These calculated values have been blurred a little, so none is exact

Crystal & Symmetry & System & Theory & Remark & Result \\
\hline
4H-SiC & - & one Sc atom in place of a host Si atom as a nearest neighbour of one Al atom in place of a host Si atom & approximate HSE06 & - & binding energy evaluated at the valence band's top 0.32 eV \\
silicon & - & complex of interstitial oxygen and interstitial oxygen & approximate HSE06 & - & binding energy associated with O_i(0) + O_i(0) → O_i–O_i(0) 0.67 eV \\
monoclinic HfO2 & P21/c & complex of a C_O substitution and a vacant oxygen site & approximate HSE06 & C_O–v_O(+6) may not be converged & ε(+6/+4) referenced to the valence band edge 2.53 eV \\
wurtzite GaN & P63mc & one Fe atom in place of a host Ga atom paired with a vacancy on the Ga sublattice at nearest-neighbour distance & approximate HSE06 & - & binding energy (positive if they attract) (Fermi level at the conduction band's bottom) 0.17 eV \\
β-Ga2O3 & - & nearest-neighbour pair of substitutional Al on the Ga site and Zn substituting for Ga & approximate HSE06 & - & binding energy (positive if they attract) (Al_Ga(0) + Zn_Ga(+1) → Al_Ga–Zn_Ga(+1)) 0.52 eV \\
alpha-Al2O3 & R-3c & one Hf atom in place of a host Al atom in the first coordination shell of substitutional Ga on the Al site & approximate HSE06 & - & +1/-1 level, VBM-referenced 6.08 eV \\
alpha-quartz SiO2 & - & N on the O sublattice next to the Hf_Si substitutional defect & approximate HSE06 & - & neutral binding energy -0.5 eV \\
monoclinic ZrO2 & P21/c & N at a site normally held by O paired with Hf occupying one Zr site at nearest-neighbour distance & approximate HSE06 & - & transition level above valence band (+2/-1) 1.23 eV \\